Machine-learning estimates, not calculations

Task: estimate the ML-estimated HSE06 result for Zr substituting for Al and the Li_Al substitutional defect side by side in α-Al2O3.
Answer: stabilization energy of the pair in Li_Al(0) + Zr_Al(+1) → Li_Al–Zr_Al(+1) 0.61 eV

Task: estimate the ML-estimated HSE06 result for the nearest-neighbour configuration of F substituting for O and Na on the Hf sublattice in monoclinic HfO2.
Answer: binding energy of the pair in charge state 0 0.98 eV